# ML estimates

Crystal	Space group	System	Theory	Result
BaAu<sub>4</sub>Cd<sub>4</sub> (001) surface	P4<sub>2</sub>/nmc	-	ML-RPBE	E<sub>ads</sub>(N) from RPBE 1.72 eV
LiAlRuRh3Se6O4	P-1	(010) surface	an ML model of the study of adsorption in HSE06 (starting from r2SCAN's structures)	HSE06 adsorption energy of H -0.78 eV
Y<sub>3</sub>Ni<sub>2</sub>BeB<sub>6</sub> (101) surface	Cmmm	-	ML-RPBE	E<sub>ads</sub>(O) from RPBE -2.20 eV
TbCuGe (0001) surface	P6<sub>3</sub>/mmc	-	an ML model of the study of adsorption in HSE06+D4 (starting from r2SCAN+rVV10's structures)	CO adsorption energy (HSE06+D4) -2.06 eV